{"compound": "monoclinic ZnBi2F8", "space_group": "C2/m", "method": "ML-r2SCAN shifted to the HSE06 gap", "refractive index at long wavelengths": 1.7}
{"compound": "rhombohedral Y3CeRb3O8", "space_group": "R-3m", "method": "ML-r2SCAN shifted to the HSE06 gap + SOC", "refractive index at long wavelengths": 1.8}